Calculated results with some random noise added

According to approximate HSE06, a complex of a nitrogen atom occupying a carbon site and a N_i interstitial in 4H-SiC (space group P63mc) (remark: N_i can rearrange into a lower defect) has a Fermi-level-dependent binding energy at the valence band's top of -0.13 eV.

At the approximate HSE06 level, the nearest-neighbour configuration of one Be atom in place of a host B atom and the B monovacancy in cubic BN (remark: Be_B–v_B can rearrange into a lower defect) shows a binding energy (positive if they attract) (between neutral defects) of 1.07 eV.

According to approximate HSE06, C on the Si site next to C at a Si site in quartz (SiO2) (space group P3221) (remark: the host may rearrange around C_Si–C_Si(-1)) has a binding energy (positive if they attract) (C_Si(0) + C_Si(0) + e⁻ → C_Si–C_Si(-1)) of 1.39 eV.

At the approximate HSE06 level, Zr at a site normally held by La immediately neighbouring one F atom in place of a host O atom in hexagonal La2O3 (space group P-3m1) (remark: a level of F_O(0) may be missing) shows a fixed-charge binding energy for F_O(0) + Zr_La(-1) → F_O–Zr_La(-1) of 0.74 eV.

According to approximate HSE06, the N_P substitutional defect directly beside one S atom in place of a host P atom in zinc-blende GaP (remark: the host may rearrange around N_P–S_P(-1)) has an association energy for N_P(0) + S_P(+1) + 2 e⁻ → N_P–S_P(-1) of 0.72 eV.

According to approximate HSE06, Li on Ga's site next to N on O's site in β-Ga2O3 has a binding energy associated with Li_Ga(0) + N_O(+1) → Li_Ga–N_O(+1) of 2.52 eV.

According to approximate HSE06, a F atom occupying an O site paired with a missing Al atom in α-Al2O3 (remark: the host may rearrange around F_O–v_Al(+1); v_Al can rearrange into a lower defect) has a reaction energy gain for F_O(+1) + v_Al(0) → F_O–v_Al(+1) of 1.02 eV.

At the approximate HSE06 level, Al on Hf's site next to Sr on Hf's site in HfZrO4 (space group Pc) (an ordered alloy) shows a pair binding energy for a Fermi level at mid-gap of -0.08 eV.

At the approximate HSE06 level, a complex of C replacing an O atom and a Si atom occupying a Hf site in polar orthorhombic HfO2 shows a binding energy (positive if they attract) (C_O(+2) + Si_Hf(0) → C_O–Si_Hf(+2)) of 2.94 eV.

At the approximate HSE06 level, a nearest-neighbor pair of a Cr atom at an interstitial site and Ge substituting for Si in silicon shows a binding energy, neutral complex from neutral partners of 0.41 eV.

According to approximate HSE06, an O_C substitution next to O in place of one C atom in C (space group Fd-3m) has a binding energy of the pair in charge state 0 of 5.56 eV.

According to approximate HSE06, S in place of one P atom paired with Sn in place of one In atom in ZB InP has a charge-neutral pair binding energy of -0.61 eV.